These calculated values have been blurred a little, so none is exact.

The approximate HSE06 + SOC value of the shift of the electron barrier for Ga for Si in plane 2 (site 4, with 2 Co and 3 Si as neighbours) at a contact of amorphous Co0.50Si0.50 on Si, sample 1 is about 0.1 eV.
Note on Pᵢ diffusion in wurtzite zinc oxide (5+ charge state) (remark: r2SCAN's barrier changed by +0.45 eV from the smaller supercell to the larger, so it may not be converged in the cell's size; In r2SCAN another form that isn't compact lies up to 0.2 eV below the one that the barrier counts from): migration barrier (in all three dimensions) with approximate HSE06 is about 2.9 eV.
The approximate r2SCAN with HSE06 band edges data give the electron barrier for Yb on ZnS(001) (remark: this method failed a lab check: a barrier's change between two contacts on one III–V crystal; this method failed a lab check: a barrier's change between two nitrides or other such compounds on Si or Ge) as about 0.83 eV.
In approximate HSE06, the transition level above valence band (+2/+1) associated with a Zn atom occupying an Al lattice site paired with a C atom occupying an O lattice site in corundum (alumina) is 2.69 eV.
For an O atom occupying a F lattice site paired with a Na atom occupying a Ca lattice site in cubic calcium fluoride (remark: the host may rearrange around Na_Ca–O_F(+1)), approximate HSE06 gives the transition level above valence band (+2/+1) as 1.2 eV.
The top of the highest hop in which the guest moves obtained with approximate HSE06 for vacancy-mediated Sc diffusion on the Ga sublattice in wurtzite gallium nitride (3- charge state) is about 1.72 eV.
Method: approximate HSE06 + SOC; property: electron barrier from the first layer into the second; structure: an Al₀.₁₂₅Ga₀.₈₇₅As/In₀.₅Ga₀.₅P heterostructure on a (110) GaAs substrate; value: 0.39 eV.
Note on a S atom occupying a N lattice site paired with a S atom occupying a N lattice site in wurtzite aluminum nitride: transition level below conduction band (+2/+1) with approximate HSE06 is 0.91 eV.
Approximate dielectric-dependent hybrid + SOC predicts the hole barrier from the first layer into the second for Sr0.5Pb0.5TiO3/NaNbO3 on SrTiO3(001) to be about 1.18 eV.
With the approximate r²SCAN functional, the energy relative to the main interface site (in place of Ge, in the interior of Ge) for an interfacial Al_Ge or Al_Si defect in the Ge/Si(110) heterostructure (1.59 x 10^14 cm^-2) works out to 0.0 eV.
Result for Te in place of As or P at the interface of In0.5Ga0.5P on GaAs(001) (1.56×10¹⁴ per cm²), approximate HSE06 level, segregation energy (from the interior of In0.5Ga0.5P): 0.02 eV.
In the approximate r²SCAN description of Mo Σ3(111) GB + C_i (site 3, 2× cell), the segregation energy per defect is -0.81 eV.
[approximate HSE06] The transition level below conduction band (-1/-2) for Ga on Si's site next to Mg on Si's site in 4H-SiC (P63mc) is 1.82 eV.
For the hole barrier from the first layer into the second of a β-Al₀.₂₅In₀.₂₅Ga₁.₅O₃/β-Al₁.₂₅In₀.₅Ga₀.₂₅O₃ heterostructure on a (−201) β-Ga₂O₃ substrate (remark: this method failed a lab check: barrier for holes), approximate dielectric-dependent hybrid + SOC yields about -0.11 eV.
Approximate r2SCAN with HSE06 band edges puts the electron barrier for Co on β-Ga2O3(010) (remark: this method failed its lab check) at about 1.00 eV.
The approximate r²SCAN data give the segregation energy per defect for the Ir Σ3(111) grain boundary with S substituted at the loose site (3× supercell) as about -0.74 eV.
We consider P on Si's site next to interstitial O in diamond cubic Si (Fd-3m), for which the approximate HSE06 binding energy (positive if they attract) (between neutral defects) is about -0.3 eV.
